ML estimates for real and hypothetical materials (not calculations):

With ML-r2SCANh, we obtain for Zn4CdTe5 (I-4m2) a static permittivity of 10.0. Calculations on an YSc0.25In0.75O3/SrZr0.25Sn0.75O3 heterostructure grown on YScO3(001) with an ML model of a dielectric-dependent hybrid + SOC (remark: this method failed a lab check) yield a hole barrier from the first layer into the second of 0.85 eV. With ML-r2SCAN with HSE06 band edges, we obtain for a CoSi/ZnTe (001) Schottky contact (remark: this method failed a lab check) an electron barrier of 1.32 eV. With ML-r2SCAN+rVV10 with HSE06 band edges, we obtain for P4/nmm BiOCl (001) on top of Pm-3m CsAu (110) a valence offset (film less substrate) of -4.03 eV. With ML-HSE06 + SOC, we obtain for Al0.1875Ga0.8125As0.25P0.75/In0.1875Ga0.8125P on In0.125Al0.875P(001) (remark: this method failed a lab check) an electron barrier from the first layer into the second of 0.09 eV. Calculations on Cl on O's site in Co2O (Pn-3m) with ML-DFT-HSE06 (remark: further charges may be stable) yield a transition level above valence band (0/-1) of 1.42 eV. With ML-r2SCAN with HSE06 band edges, we obtain for a Sc5Pb3/SiGe (100) Schottky contact (remark: this method failed a lab check) an electron barrier of 0.31 eV. Calculations on Cs2RbBiF6 (Fm-3m) with an ML model of an optimally tuned hybrid with spin-orbit coupling yield an estimated band gap of 8.03 eV.